Estimates for ideal, clean interfaces

crystal	functional	remark	result
Cu2GeTe3(010)/Th3N4(0001) stack	estimated r²SCAN+rVV10	this method failed a lab check: work of separation	separation work 0.8 J/m2
TiSi2(010) [Fddd]/SnWO4(010) stack	estimated r²SCAN+rVV10	this method failed a lab check: work of separation	separation work 0.8 J/m2
TaSi2(10-11)/Ti(10-10) stack	estimated r²SCAN+rVV10	-	separation work 4.6 J/m2
Ni3C(01-12)/ScPt(110) stack	estimated r²SCAN+rVV10	-	separation work 3.7 J/m2
Co2MnSi(111)/MgAl2C2(0001) stack	estimated r²SCAN+rVV10	this method failed a lab check: work of separation	separation work 2.7 J/m2
Ti3AlC2(0001)/Na3OCl(100) stack	estimated r²SCAN+rVV10	this method failed a lab check: work of separation	separation work 2.7 J/m2
P63/mmc MnSb(10-11) on I4/mmm MoSi2(101)	estimated r²SCAN+rVV10	-	separation work 2.3 J/m2
HfSiO4(101) with a RuAl(110) overlayer	estimated r²SCAN+rVV10	this method failed a lab check: a work of adhesion's change between two substrates	ideal work of separation (W_sep) 1.4 J/m2